{"formula": "La2Y6Sn3PbO20", "sg": "Cm", "xc": "ML-r2SCAN", "r2SCAN high-frequency relative permittivity": 4.28}
{"formula": "hexagonal intermetallic DyPdMg", "sg": "P-62m", "case": "(20-21) slab", "xc": "ML-r2SCAN", "surface energy γ [J/m²]": 1.12}
{"formula": "two-layer WSe2", "xc": "ML-r2SCAN+rVV10", "remark": "this method failed a lab check", "W_sep [J/m²]": 0.350}
{"formula": "a-SiO2/(Mo,Pm)Ox/a-HfO2 (Mo:Pm = 75:25 in the interlayer)", "xc": "ML-r2SCAN", "remark": "a learned potential made the glass; this method failed a lab check; the HfO2 is largely crystalline", "threshold voltage shift ΔVth [V]": -0.324}